Neural-network predictions

## amorphous Ga8Ge3Se89
ML-HSE06 hybrid DFT results
remark: a learned potential made the glass
predicted band gap excluding tail states: 2.02 eV

## cubic Zn4Te3Se (P-43m, no. 215), hydrogen interstitial (H_{i})
an ML model of the study of a defect (r2SCAN+rVV10, against HSE06's band edges) results
remark: further charges may be stable
mid-gap defect formation energy in the most favourable chemical-potential limit: 2.13 eV

## bilayer of VSiSe3
ML-r2SCAN+rVV10 results
remark: this method failed a lab check
energy per unit area required to separate the layers: 0.281 J m⁻²

## monoclinic SrGdCdTaO6 (P2_1, no. 4)
ML-r2SCAN meta-GGA results
formation energy per atom: -3.03 eV/atom